* Co2PPt8AuSe11 (space group No. 227), Co–Au exchange defect, charge: 0: ML-DFT-r2SCAN energy to exchange two nearby atoms 0.40 eV
* Ta40Ni32Zr28 glass: ML-DFT-r2SCAN (remark: a learned potential made the glass) formation energy -0.07 eV/atom